According to ML-DFT-r2SCAN, tetragonal SrMg$_{6}$Sn$_{2}$ (P4/mmm, no. 123) has an interband ε2 (3 eV) of 10.
According to ML-r²SCAN+rVV10, monoclinic Y$_{2}$BiTeAsS (P2/m, no. 10) has an interband ε2 (3 eV) of 10.
According to ML-DFT-r2SCAN, trigonal Er$_{3}$ZrTa$_{2}$Ga$_{7}$ (P3, no. 143) has an interband ε2 (3 eV) of 16.
At the ML-DFT-r2SCAN level, tetragonal Y$_{2}$Pt$_{4}$ZnGa$_{3}$ (P-4m2, no. 115) shows an interband ε2 (3 eV) of 9.
At the ML-DFT-r2SCAN level, tetragonal Y$_{2}$RuSnC (P4/mmm, no. 123) shows an interband ε2 (3 eV) of 12.
According to ML-DFT-r2SCAN, hexagonal Nb$_{4}$ZnC$_{2}$P (P-6m2, no. 187) has an interband ε2 (3 eV) of 18.
At the ML-r²SCAN+rVV10 level, tetragonal BaAu$_{4}$SnSb$_{2}$ (P4/mmm, no. 123) shows an interband ε2 (3 eV) of 12.
According to ML-DFT-r2SCAN, CaNiCuSb2 (P21/m) has an interband ε2 (3 eV) of 13.
At the ML-DFT-r2SCAN level, orthorhombic SrGa$_{7}$Sn$_{5}$ (Imm2, no. 44) shows an interband ε2 (3 eV) of 12.
According to ML-r²SCAN+rVV10, trigonal BaLaIr (P-3m1, no. 164) has an interband ε2 (3 eV) of 10.
According to ML-DFT-r2SCAN, Ag5ZnV2 (P4/mmm) has an interband ε2 (3 eV) of 10.
According to ML-DFT-r2SCAN, tetragonal Ba$_{2}$Zn$_{4}$Sb$_{3}$W$_{9}$ (P-4m2, no. 115) has an interband ε2 (3 eV) of 17.
According to ML-DFT-r2SCAN, orthorhombic Ti$_{13}$MnGa$_{3}$Co$_{12}$ (Pban, no. 50) has an interband ε2 (3 eV) of 28.
At the ML-DFT-r2SCAN level, Li4Zn4Sn (I4/m) shows an interband ε2 (3 eV) of 11.
At the ML-DFT-r2SCAN level, tetragonal NbPt (P4/mmm, no. 123) shows an interband ε2 (3 eV) of 16.
At the ML-DFT-r2SCAN level, hexagonal ScIrAl (P-62m, no. 189) shows an interband ε2 (3 eV) of 16.
At the ML-DFT-r2SCAN level, Ba3Ni2Mg3 (Cmcm) shows an interband ε2 (3 eV) of 7.4.
According to ML-DFT-r2SCAN, Ca3TmFe7Pt5 (Cmcm) has an interband ε2 (3 eV) of 12.
According to ML-DFT-r2SCAN, tetragonal Eu$_{2}$Au$_{2}$Mg (P4$_{2}$/mnm, no. 136) has an interband ε2 (3 eV) of 5.4.
At the ML-DFT-r2SCAN level, tetragonal LaIr$_{2}$GeSi (I4mm, no. 107) shows an interband ε2 (3 eV) of 13.
According to ML-DFT-r2SCAN, rhombohedral MgZn$_{6}$Ga$_{12}$ (R-3, no. 148) has an interband ε2 (3 eV) of 10.
At the ML-DFT-r2SCAN level, tetragonal Ba$_{2}$MgCu$_{3}$As$_{4}$ (P-4m2, no. 115) shows an interband ε2 (3 eV) of 13.
According to ML-DFT-r2SCAN, orthorhombic Sc$_{2}$IrYGa$_{4}$ (Amm2, no. 38) has an interband ε2 (3 eV) of 12.
At the ML-DFT-r2SCAN level, tetragonal Ca$_{2}$NiPt$_{3}$Ga$_{4}$ (P-4m2, no. 115) shows an interband ε2 (3 eV) of 7.0.